# Approximate values from a learned model for possibly hypothetical materials

compound; space group; method; result
Sc36Fe10Ni15Sb7; Immm; ML-GGA-PBEsol; resistivity ρ at 300 K 144 μΩ-cm
Ta4Ir2RhAu; P6/mmm; ML-r²SCAN; Drude plasma frequency 5.0 eV